Estimates for ideal, clean interfaces

surrogate r2SCAN+rVV10 predicts that Hf(0001)/rutile-structured SiO2(100) (remark: this method failed a lab check: a work of adhesion's change between two substrates) has a work of separation of 1.41 J/m². surrogate r2SCAN+rVV10 gives P21/c SrNb2O6(010) on P4/nmm BiOF(001) a work of separation of 0.94 J/m². surrogate r2SCAN+rVV10 gives I4/mmm Pt2Si(100) on Pnma SrRuO3(010) a work of separation of 1.96 J/m². surrogate r2SCAN+rVV10 predicts that Immm Ti3B4(001) on P63/mmc YCuO2(10-10) (remark: this method failed a lab check: work of separation) has a work of separation of 1.8 J/m². surrogate r2SCAN+rVV10 gives Fd-3m LaMg2(111) on Pm-3m NdCd(111) a work of separation of 1.8 J/m². surrogate r2SCAN+rVV10 predicts that the TiSi2(001) (Cmcm)/NaCl-type HoS(100) interface has a work of separation of 1.5 J/m². surrogate r2SCAN+rVV10 gives P21212 Pd7Se4(010) on C2/m TaSb2(001) a work of separation of 2.97 J/m². surrogate r2SCAN+rVV10 gives the α2-Ti3Al(0001)/orthorhombic LaFeO3(110) interface (remark: this method failed a lab check: work of separation) a work of separation of 3.05 J/m². surrogate r2SCAN+rVV10 predicts that P63/mmc Ru(0001) on P63/mmc Mg(10-11) has a work of separation of 3.07 J/m². surrogate r2SCAN+rVV10 gives the tetragonal TaO2(110)/hexagonal Mg(0001) interface a work of separation of 1.91 J/m². surrogate r2SCAN+rVV10 predicts that the hexagonal Sc2O2S(0001)/loellingite FeAs2(001) interface has a work of separation of 0.85 J/m². surrogate r2SCAN+rVV10 predicts that the cubic SrCl2(111)/rhombohedral Ba3As2O8(0001) interface has a work of separation of 0.23 J/m². surrogate r2SCAN+rVV10 gives P63/mmc NiAs(10-10) on Fd-3m HfMo2(100) a work of separation of 3.93 J/m². surrogate r2SCAN+rVV10 predicts that the orthorhombic HfTe5(010)/hexagonal YGa2(11-20) interface has a work of separation of 1.06 J/m². surrogate r2SCAN+rVV10 gives the orthorhombic Nb2B3(010)/CsCl-type TmTl(110) interface a work of separation of 3.1 J/m². surrogate r2SCAN+rVV10 predicts that the orthorhombic Nb2C(201)/marcasite-type CuSe2(010) interface has a work of separation of 3.18 J/m².